Predictions of a model fitted to DFT:

ML-r2SCAN meta-GGA predicts that amorphous (Al2O3)0.429(HfO2)0.471(TiO2)0.1 (remark: a learned potential made the glass) has a static relative permittivity εr of 13.
ML-r2SCAN meta-GGA gives melt-quenched amorphous In<sub>2</sub>O<sub>3</sub>-MgO (molar ratio 35.1:64.9) (remark: a learned potential made the glass) a static relative permittivity εr of 13.
ML-r2SCAN meta-GGA predicts that amorphous Si84Nb12Ir4 oxide (remark: a learned potential made the glass) has a static relative permittivity εr of 4.8.
ML-r2SCAN meta-GGA predicts that amorphous Hf17Ta15As19Se49 (at.%) (remark: a learned potential made the glass) has a static relative permittivity εr of 17.
ML-r2SCAN meta-GGA gives amorphous Zr41Mn24Nb20Y15 oxide (remark: a learned potential made the glass) a static relative permittivity εr of 20.
ML-r2SCAN meta-GGA gives amorphous La0.93Sc0.07O1.11N0.26 (remark: a learned potential made the glass) a static relative permittivity εr of 27.
ML-r2SCAN meta-GGA gives amorphous (SiO2)0.85(ZnO)0.15 (remark: a learned potential made the glass) a static relative permittivity εr of 4.6.
ML-r2SCAN meta-GGA predicts that amorphous (SiO2)0.811(B2O3)0.111(MgO)0.078 (remark: a learned potential made the glass) has a static relative permittivity εr of 4.0.
ML-r2SCAN meta-GGA gives amorphous Bi0.45Zr0.32Ta0.23O0.965N0.617 (remark: a learned potential made the glass) a static relative permittivity εr of 29.
ML-r2SCAN meta-GGA gives amorphous (Al2O3)0.493(TiO2)0.358(HfO2)0.149 (remark: a learned potential made the glass) a static relative permittivity εr of 13.
ML-r2SCAN meta-GGA predicts that amorphous (Bi2O3)0.399(SiO2)0.601 (remark: a learned potential made the glass) has a static relative permittivity εr of 16.
ML-r2SCAN meta-GGA gives amorphous Sn59In26Si15 oxide (remark: a learned potential made the glass) a static relative permittivity εr of 13.
ML-r2SCAN meta-GGA gives amorphous (ZnO)0.67(SnO2)0.23(SiO2)0.1 (remark: a learned potential made the glass) a static relative permittivity εr of 13.
ML-r2SCAN meta-GGA gives amorphous (SnO2)0.647(In2O3)0.198(SiO2)0.156 (remark: a learned potential made the glass) a static relative permittivity εr of 14.
ML-r2SCAN meta-GGA gives amorphous Mo68P18B11Li3 oxide (remark: a learned potential made the glass) a static relative permittivity εr of 10.
ML-r2SCAN meta-GGA predicts that amorphous Ga10Se83S7 (at.%) (remark: a learned potential made the glass) has a static relative permittivity εr of 9.